Estimates, from a fitted model

For each compound: ML-estimated melting point [K]; ML-estimated thermal conductivity k [W/(cm K)]; ML-estimated energy of formation [eV/atom]; ML-estimated shear modulus [GPa]
K8CeO6 = 1195 0.0202 -1.9 21.0
Yb2CCl2 = 1291 0.0271 -1.7 20.5
La3Ge6Pd4 = 1418 0.102 -0.9 43.5
Tl3PS3 = 641 0.00451 -0.39 6.3
Cl2Xe = 297 0.0147 -0.16 4.43
PdCl (palladium monochloride) = 723 0.057 -0.47 11.6
YbSn2 = 1186 0.194 -0.61 29.6
Hg3Te5Mo3O22 = 933 0.0106 -1.3 23.0
ZnTi3O7 = 1794 0.0308 -3.0 65
H8Au = 186 0.0243 0.30 5.1
Pr26Pt8O9 = 1666 0.111 -1.7 32.9
YGdO3 = 2485 0.0288 -3.9 73
CsAg = 576 0.0164 0.00 4.52
YRu2 = 2009 0.138 -0.26 43.0
YIn4 (I4/mmm) = 995 0.334 -0.38 18.0
BaPr2Se4 = 1820 0.0105 -2.2 27.8
GdS2 = 1835 0.0213 -2.0 43.7
CrSnPt = 1397 0.070 -0.34 34.2
NH4HI2 = 484 0.0126 -0.37 5.2
K9Nd3PbI20 = 821 0.00386 -1.5 6.3
SrIn3 = 1018 0.217 -0.40 21.3
MgOs (Pm-3m) = 1779 0.383 0.04 78
CdPt = 1547 1.56 -0.38 48.7
CdTaO4 = 1675 0.0244 -2.4 61
BiI0.23Br0.77 = 626 0.0061 -0.46 7.5
Rb4MnAsBr9 = 702 0.00440 -1.4 7.1
Cs0.44Rb1.56 (Im-3m) = 335 0.305 -0.01 0.84
ZrAlSb = 1809 0.183 -0.68 55
SbPCl8 = 330 0.0070 -0.8 4.96
K2BiBr5 (Pnma) = 737 0.00395 -1.4 7.0
S2Ag2O7 = 706 0.0117 -1.2 12.4
Ni4S = 1282 0.088 -0.18 61